Estimates for ideal, clean interfaces

Formula & Functional & Remark & W$_{sep}$ [J m-2] \\
\hline
GaN(110) [F$\bar{4}$3m]/Na$_2$S(111) [Fm$\bar{3}$m] junction & ML-r2SCAN+rVV10 & - & 0.55 \\
TiH$_2$(101) [I4/mmm]/PbS(111) [Fm$\bar{3}$m] junction & ML-r2SCAN+rVV10 & this method failed a lab check: work of separation & 0.54 \\